All values below are estimates from a machine-learned model of what the named method would give, not calculations or measurements. Some random noise has been added.

System: the nearest-neighbour configuration of Hf at a site normally held by Mo and one H atom in place of a host S atom in monolayer MoS2; functional: ML-HSE06; pair binding energy (energy of the isolated neutral defects minus that of the neutral pair): 1.0 eV.
Next is a single B atom replacing Zn as a nearest neighbour of P substituting for S in ZnS, where ML-HSE06 puts the neutral-pair binding energy (positive when the pair is more stable than its separate neutral parts) at 4.32 eV.
The table lists the ML-HSE06 association energy (energy released on pairing, with all species neutral) for the nearest-neighbour configuration of the Al_i defect and the Na interstitial in wurtzite GaN as 1.6 eV.
With exchange and correlation described by ML-HSE06, the binding energy (energy released when two neutral defects form a neutral pair) for a complex of As at a site normally held by O and substitutional Cd on the Hf site at nearest-neighbour separation in HfSiO4 is 3.3 eV.
The ML-r2SCAN+rVV10 work of separation (relaxed, with the impurity staying on whichever surface gives the lower energy) for the interface between In(101) and Mn5Si3-type Ti5Si3(10-10) containing 1.45 ML of H (remark: this method has passed no lab check, and failed one on pairs that react) is about 0.9 J/m2.
Here the pair dissociation energy (energy needed to split the neutral pair into isolated neutral defects) for the nearest-neighbour pair of Mn at a site normally held by Ge and a single Co interstitial in SiGe, ordered as zinc blende (the real alloy is random) is given by ML-HSE06 as 1.52 eV.
What does ML-r2SCAN give for the segregation energy (minimum dopant energy over interface sites minus its energy within the semiconductor) of a single Be atom replacing Si at the interface that Si(110) forms with Nb3Sn (remark: an idealized interface)? about -2.3 eV.
For the Nb(110)-on-wurtzite-type GaN(10-10) interface carrying F at an areal density of 6.1 nm^-2 (remark: not checked against measurements), the work of adhesion (energy per area to part the interface into relaxed surfaces, leaving the impurity where the energy is lower) expected from ML-r2SCAN is 0.9 J/m2.
The ML-HSE06 result for the pair binding energy of interstitial Hf immediately neighbouring Ge occupying one Mg site in rock-salt MgO (remark: all defects neutral) is 5.6 eV.
ML-r2SCAN+rVV10 predicts the work of separation for the Re(0001)/La2SiO5(-101) (X1 oxyorthosilicate structure) stack with S at a dose of 4.1e14 cm^-2 between the layers (remark: this method failed a lab check: a work of adhesion's change between two substrates) to be 0.6 J/m².
The ML-r2SCAN+rVV10 work of separation after relaxation for an interface holding C at 6.8 atoms per nm² between Sb(0001) and Ti-ended 211 MAX-type Ti2SnC(0001) (remark: this method has passed no lab check, and failed one on pairs that react) is 1.21 J/m2.
The predicted interface segregation energy (referenced to the dopant inside the semiconductor, negative if the best interface site attracts it) for the As-on-Si substitution at the junction of TaC and Si(001) (remark: an idealized interface), using ML-r2SCAN, is -0.78 eV.
If you need the trap binding energy (last interstitial only, all species neutral, positive if trapped) for one Nb atom in an interstitial position attached to a vacant site bordered by three C in substitutional positions in silicon, ML-HSE06 gives 4.7 eV.
The complex binding energy (sum of the two neutral formation energies minus that of the neutral pair) obtained with ML-HSE06 for Se occupying one As site and one Bi atom in place of a host As atom side by side in zinc-blende BAs is 0.2 eV.
Question: For a complex of Ba on the Ga sublattice and an interstitial Ta atom at nearest-neighbour separation in GaN (P63mc), what is the neutral-pair binding energy (positive when the pair is more stable than its separate neutral parts) in ML-HSE06? Answer: 3.8 eV.
System: the first-neighbour pair formed by one Li atom in an interstitial position and Co at an interstitial site in monoclinic ZrO2; functional: ML-HSE06; neutral-state binding energy: about 1.10 eV.
The ML-r2SCAN number for the dopant segregation energy (best interface site relative to the semiconductor interior, negative if the interface is preferred) of one W atom in an interstitial position located at the Ge(001)/Pt3Sn boundary (remark: an idealized interface) is about -3.2 eV.
The ML-HSE06 result for the vacancy-dopant cluster binding energy (amount by which the neutral cluster lies below all its isolated neutral parts) of a vacancy decorated with one Be and three B on adjacent substitutional sites in silicon is 3.1 eV.
